Properties predicted by machine learning for real and hypothetical materials

TlScO3 (space group No. 62) was studied in ML-DFT-r2SCAN, where its electron polaron stabilization energy equals 85 meV. Within ML-DFT-r2SCAN, LaSc2Ta (space group P4/mmm) is found to have a bulk resistivity × electron mean free path of 14.2 ×10⁻¹⁶ Ω m². Within ML-DFT-HSE06, Ba2BeCaSb2O (space group No. 71) is found to have an optical birefringence of 0.352. Gd3NiGaO7 (space group No. 173) was studied in ML-DFT-r2SCAN, where its magnetisation μ0M equals 0.005 T. ZrZnSnO5 (space group No. 82) was studied in ML-DFT-r2SCAN, where its phonon cutoff frequency equals 755 cm-1. CaNi(CO3)F2 (space group No. 173) was studied in ML-r2SCAN+U and HSE06, where its max. longitudinal piezo coefficient e equals 0.28 C/m2. Within ML-r2SCAN+U, SrMn3O4 (space group No. 156) is found to have a constant-volume specific heat (Cv, 298 K) of 0.531 J/g·K. Ac8Pd9Se12 (space group I-42d) was studied in ML-DFT-r2SCAN, where its energy of cohesion equals 4.91 eV atom⁻¹.